# Surrogate-model predictions for known or invented materials (not simulated directly)

## Sb2TeS2 (space group C2/m), (20-1) surface
ML-r²SCAN results
ionisation energy: 5.25 eV

## monolayer WSi2N4 on Mo(111)
ML-r²SCAN+rVV10 results
unrelaxed W<sub>sep</sub>: 0.47 J/m2

## Sr<sub>2</sub>Y<sub>2</sub>SbNbV<sub>2</sub>O<sub>12</sub> (space group Pc, No. 7)
ML-r²SCAN+U results
compression modulus: 158 GPa

## CoIn<sub>6</sub>Bi<sub>2</sub> (space group P-62m, No. 189), (10-10) face
ML-r²SCAN+rVV10 results
work function φ: 4.07 eV

## ZnMg<sub>2</sub>S<sub>3</sub> (space group Cc, No. 9), substitutional Ge on the Mg site (GeMg)
an ML model of the study of a defect (r²SCAN, against HSE06's band edges, with one trapped carrier's self-interaction removed) results
remark: further charges may be stable
defect formation enthalpy at mid-gap E<sub>F</sub> under the growth conditions most favourable to the defect: 1.17 eV

## NaPO<sub>2</sub>NH (space group R-3, No. 148)
ML-r²SCAN and HSE06 results
ε<sub>s</sub>: 5.40

## MnSi on BAs(110)
ML-r²SCAN results
specific interfacial energy: 2.31 J/m2

## Ta<sub>2</sub>Si (space group P2/m, No. 10)
ML-PBEsol + SOC results
ρ(300 K): 44.6 μΩ cm

## SnGaF7 (space group P21/c)
ML-r²SCAN results
ion-clamped dielectric constant (r²SCAN): 2.33

## CuAuCl<sub>6</sub> (space group I4<sub>1</sub>, No. 80)
ML-r²SCAN+rVV10 results
hole effective mass m<sub>h</sub>*: 4.3 mₑ

## InGe<sub>3</sub>N<sub>5</sub> (space group Pca2<sub>1</sub>, No. 29), N-on-In antisite defect (NIn)
ML-r²SCAN with HSE06 band edges results
remark: further charges may be stable
acceptor ionization energy (-/0): 2.20 eV

## non-crystalline La<sub>0.74</sub>Hf<sub>0.13</sub>Ti<sub>0.13</sub>O<sub>1.63</sub>
ML-r²SCAN with HSE06's shift results
remark: a learned potential made the glass; this method failed a lab check
predicted optical gap E<sub>opt</sub> from Tauc extrapolation: 4.73 eV

## SrPd<sub>2</sub>AsP (space group I4/mmm, No. 139), (103) face
ML-r²SCAN results
surface energy σ: 0.74 J/m2

## ScRh<sub>3</sub>(100)/SiO<sub>2</sub>(100) (I-42d) Schottky contact, lattice match 4
ML-r²SCAN+rVV10 with HSE06 band edges results
remark: this method failed a lab check
n-type Schottky barrier height: 2.92 eV

## Na<sub>2</sub>PtF<sub>6</sub> (space group P321, No. 150)
ML-r²SCAN results
electronic contribution to the dielectric constant: 2.20

## Mg<sub>4</sub>Hf<sub>5</sub>N<sub>10</sub> (space group P2/m, No. 10), (100) face
ML-r²SCAN results
surface energy σ: 1.18 J/m2

## ScTa<sub>2</sub>GeN (space group Cmcm, No. 63)
ML-GGA-PBEsol results
compression modulus: 197 GPa

## Sr<sub>2</sub>MgWO<sub>6</sub> (space group R3, No. 146)
ML-HSE results
remark: without LO-TO splitting
top zone-centre optical mode: 866 1/cm

## Cs<sub>2</sub>AgTaS<sub>4</sub> (space group Fddd, No. 70)
ML-r²SCAN and r²SCAN+rVV10 results
ε<sub>s</sub>: 6.29

## Si(001) contacted by Zr<sub>2</sub>Ga
ML-r²SCAN with HSE06 band edges results
remark: this method failed a lab check
n-type Schottky barrier height: 0.24 eV

## K<sub>6</sub>Fe<sub>10</sub>Ni<sub>2</sub>Pd<sub>4</sub>O<sub>23</sub> (space group I-42m, No. 121)
ML-r²SCAN+U and HSE06 results
ε<sub>s</sub>: 10.5

## Ga<sub>3</sub>ON (space group R-3, No. 148), (2-1-16) face
ML-r²SCAN results
work function φ: 4.32 eV

## monoclinic HfF<sub>4</sub>, (31-1) face
ML-r²SCAN results
ionisation energy: 10.06 eV

## V5S14 (space group P1)
ML-HSE results
predicted band gap E<sub>g</sub>: 1.19 eV